# Output of a DFT surrogate for known or invented materials (not calculations)

Rb$_{3}$TlAs$_{4}$P$_{8}$S$_{24}$ (P4/mmm, no. 123), at T = 300 K | ML-r²SCAN+rVV10 | k$_{L}$ (no isotope scattering) 0.39 W/m·K
Ta2AsO6 (C2/m), at 300 K | ML-r²SCAN+U | k$_{L}$ (no isotope scattering) 3.9 W/m·K
MgGaF$_{4}$ (C2/c, no. 15) | ML-r²SCAN+rVV10 | average LTC at 300 K excluding isotope scattering, from r2SCAN Boltzmann transport calculations 3.13 W/m·K
KLiBeSiS4 (I-4), temperature: 300 | ML-r²SCAN+rVV10 | average LTC at 300 K excluding isotope scattering, from r2SCAN Boltzmann transport calculations 4.4 W/m·K
Pd$_{3}$V$_{2}$S$_{8}$ (Pbam, no. 55), at T = 300 K | ML-r2SCAN | k$_{L}$ (no isotope scattering) 10.3 W/m·K
YAgSe$_{2}$ (P$\bar{4}$2$_{1}$m, no. 113), at T = 300 K | ML-r2SCAN | k$_{L}$ (no isotope scattering) 1.38 W/m·K
CsW(O$_{2}$)F$_{5}$ (C2, no. 5), at T = 300 K | ML-r²SCAN+rVV10 | k$_{L}$ (no isotope scattering) 0.54 W/m·K
ZnGeO$_{2}$ (P1, no. 1), at T = 300 K | ML-r²SCAN+U | k$_{L}$ (no isotope scattering) 2.43 W/m·K
KNaBaGa2O2N2 (P2/m), at 300 K | ML-r2SCAN | k$_{L}$ (no isotope scattering) 3.9 W/m·K
Cu$_{2}$BePbS$_{4}$ (I$\bar{4}$2m, no. 121) | ML-r2SCAN | average LTC at 300 K excluding isotope scattering, from r2SCAN Boltzmann transport calculations 4.1 W/m·K
Sn$_{3}$Ge$_{3}$Te$_{3}$S$_{2}$O (P1, no. 1), at T = 300 K | ML-r²SCAN+rVV10 | k$_{L}$ (no isotope scattering) 1.10 W/m·K
Al$_{3}$Cu$_{3}$Te$_{2}$O$_{13}$ (Cm, no. 8), at T = 300 K | ML-r²SCAN+U | k$_{L}$ (no isotope scattering) 7.7 W/m·K
Mg$_{6}$Bi$_{3}$Te (P4$_{2}$/m, no. 84), at T = 300 K | ML-r²SCAN+rVV10 | k$_{L}$ (no isotope scattering) 1.00 W/m·K
Sr$_{3}$Zn$_{3}$Si$_{3}$SnO$_{14}$ (Pmn2$_{1}$, no. 31), at T = 300 K | ML-r2SCAN | k$_{L}$ (no isotope scattering) 1.37 W/m·K
GeSn3Se4 (P21/m), temperature: 300 | ML-r²SCAN+rVV10 | average LTC at 300 K excluding isotope scattering, from r2SCAN Boltzmann transport calculations 1.74 W/m·K
CaGa$_{2}$P$_{2}$ (P6$_{3}$/mmc, no. 194) | ML-r2SCAN | average LTC at 300 K excluding isotope scattering, from r2SCAN Boltzmann transport calculations 10.1 W/m·K
AgMg$_{2}$InSe$_{4}$ (I$\bar{4}$2m, no. 121) | ML-r2SCAN | average LTC at 300 K excluding isotope scattering, from r2SCAN Boltzmann transport calculations 2.44 W/m·K
RbFeO$_{2}$ (Pna2$_{1}$, no. 33) | ML-r2SCAN | average LTC at 300 K excluding isotope scattering, from r2SCAN Boltzmann transport calculations 1.37 W/m·K
CuMnScSe3 (P21/m), at 300 K | ML-r²SCAN+rVV10 | k$_{L}$ (no isotope scattering) 1.59 W/m·K
C$_{24}$H$_{26}$N$_{4}$O$_{4}$ (P$\bar{1}$, no. 2), temperature: 300 | ML-r2SCAN | average LTC at 300 K excluding isotope scattering, from r2SCAN Boltzmann transport calculations 1.72 W/m·K
SbMgO$_{3}$ (R3, no. 146) | ML-r2SCAN | average LTC at 300 K excluding isotope scattering, from r2SCAN Boltzmann transport calculations 4.8 W/m·K
Al3CrO6 (R32), at 300 K | ML-r²SCAN+U | k$_{L}$ (no isotope scattering) 28.8 W/m·K
LaBr$_{4}$ (Pm, no. 6), at T = 300 K | ML-r²SCAN+rVV10 | k$_{L}$ (no isotope scattering) 0.65 W/m·K
Li3AlF6 (P21/c), at 300 K | ML-r2SCAN | k$_{L}$ (no isotope scattering) 2.47 W/m·K